Within ML-r²SCAN, amorphous Si56Al44 oxide (remark: a learned potential made the glass) is found to have a formation energy E_f of -3.0 eV/atom.
melt-quenched amorphous Ge–Si–Se–S (25 at.% Ge, 13 at.% Si, 28 at.% Se and 34 at.% S) was studied in ML-r²SCAN+D3 (remark: a learned potential made the glass), where its formation energy E_f equals -0.3 eV/atom.